Machine-learning estimates for materials that may not exist (not calculations):

Task: estimate the ML-r²SCAN+U result for the (101) facet of actinium zinc nickel oxide Ac8ZnNiO14 (No. 4) (from the bulk band edges).
Answer: ionization energy 4.4 eV